Compound	Space group	System	Method	Remark	Result
CaMgSi$_2$As$_4$	I$\bar{4}$, #82	(310)-oriented surface	ML-r²SCAN	-	E$_{surf}$ 0.62 J m-2
Cmc21 Rb2Se3(010) on Pm-3m SrTiO3(100)	-	-	ML-r2SCAN+rVV10 with HSE06 band edges	-	valence band discontinuity ΔE$_v$ (positive if higher in Rb$_2$Se$_3$) 1.64 eV
Mg$_3$Al$_4$Zn$_4$Fe	Pm$\bar{3}$m, #221	-	ML-r²SCAN	-	predicted energy band gap 0.00 eV
rhombohedral BaTiF$_6$(11$\bar{2}$0) on t-HfO$_2$(001), coincidence cell 2	-	-	ML-r2SCAN+rVV10 with HSE06 band edges	-	valence band discontinuity ΔE$_v$ (positive if higher in BaTiF$_6$) -2.41 eV
cubic CuI(100) on orthorhombic SrCaSi(001)	-	-	ML-r2SCAN+rVV10 with HSE06 band edges	-	valence band discontinuity ΔE$_v$ (positive if higher in CuI) -0.92 eV
K2HgIn2I6	P-1	-	ML-r2SCAN+rVV10	-	hole effective mass m$_h$* 2.06 m₀
hexagonal AuSn(10$\bar{1}$1)/tetragonal PbTiO$_3$(100) interface	-	-	ML-r2SCAN+rVV10	this method failed a lab check	work per unit area to separate the interface into two free surfaces 0.81 J m-2
ZrSiTe/ML SnO contact	-	-	ML-r2SCAN+rVV10	-	unrelaxed work of adhesion 0.39 J m-2